Estimated by a model fitted to DFT

[estimated HSE06] cubic GaP, missing phosphorus atom adjacent to a calcium atom occupying a gallium lattice site: pair binding energy (positive if bound) for neutral pair from neutral constituents = 2.67 eV
[ML-HSE06] corundum (Al2O3), lithium atom occupying an aluminum lattice site adjacent to a lithium atom occupying an aluminum lattice site: pair binding energy (positive if bound) for (Li_Al-Li_Al)^2- from Li_Al^1- + Li_Al^1- = 0.5 eV
[estimated HSE06] C in Fd-3m, Ag on C's site next to Sn on C's site: pair binding energy (positive if bound) for neutral pair from neutral constituents = 3.14 eV
[ML-HSE06] baddeleyite (ZrO2), oxygen self-interstitial adjacent to an interstitial lithium atom: pair binding energy (positive if bound) for (Li_i-O_i)^1+ from Li_i^1+ + O_i^0 = 0.2 eV
[surrogate HSE06] Si2N2O in Cmc2_1, interstitial copper atom adjacent to a sulfur atom occupying an oxygen lattice site: pair binding energy (positive if bound) for E_F = E_v + E_g/2 = 0.48 eV
[ML-predicted HSE06] A-type La2O3, carbon atom occupying a lanthanum lattice site adjacent to an aluminum atom occupying a lanthanum lattice site: pair binding energy (positive if bound) for (Al_La-C_La)^5- from Al_La^0 + C_La^5- = 0.48 eV
[ML-HSE06] beta-Ga2O3, missing oxygen atom adjacent to a lutetium atom occupying a gallium lattice site: pair binding energy (positive if bound) for Fermi level at the host's own trapped hole's level = 0.12 eV
[estimated HSE06] c-Si, interstitial sodium atom adjacent to a substitutional ruthenium impurity: pair binding energy (positive if bound) for (Ru_Si-Na_i)^1+ from Ru_Si^0 + Na_i^1+ = 0.34 eV
[ML-estimated HSE06] hexagonal GaN, manganese atom occupying a gallium lattice site adjacent to an iron atom occupying a gallium lattice site: pair binding energy (positive if bound) for (Fe_Ga-Mn_Ga)^1+ from Fe_Ga^0 + Mn_Ga^1+ = 0.28 eV
[ML-predicted HSE06] ordered Hf0.5Zr0.5O2 in Pc, missing zirconium atom adjacent to a tungsten atom occupying a zirconium lattice site, ordered alloy structure: pair binding energy (positive if bound) for (W_Zr-v_Zr)^7- from W_Zr^3- + v_Zr^4- = -1.22 eV
[ML-predicted HSE06] monoclinic HfO2, interstitial nickel atom adjacent to a tungsten atom occupying a hafnium lattice site: pair binding energy (positive if bound) for (W_Hf-Ni_i)^2+ from W_Hf^1+ + Ni_i^1+ = 0.2 eV
[ML-HSE06] 4H-SiC, missing silicon atom adjacent to antisite silicon on the carbon sublattice: pair binding energy (positive if bound) for (Si_C-v_Si)^1- from Si_C^0 + v_Si^1- = 2.44 eV
[surrogate HSE06] wurtzite AlN in P6_3mc, manganese atom occupying an aluminum lattice site adjacent to antisite aluminum on the nitrogen sublattice: pair binding energy (positive if bound) for (Al_N-Mn_Al)^2- from Al_N^1- + Mn_Al^1- = 0.69 eV
[ML-HSE06] low quartz (SiO2), oxygen self-interstitial adjacent to a nitrogen atom occupying an oxygen lattice site: pair binding energy (positive if bound) for n-type limit, E_F = E_c = -1.53 eV
[ML-predicted HSE06] zinc-blende GaSb in F-43m, Cu on Ga's site next to interstitial F: pair binding energy (positive if bound) for (Cu_Ga-F_i)^0 from Cu_Ga^1- + F_i^1+ = 0.42 eV
[estimated HSE06] 2H-MoS2, tellurium atom occupying a sulfur lattice site adjacent to a niobium atom occupying a molybdenum lattice site: pair binding energy (positive if bound) for (Nb_Mo-Te_S)^1- from Nb_Mo^1- + Te_S^0 = 0 eV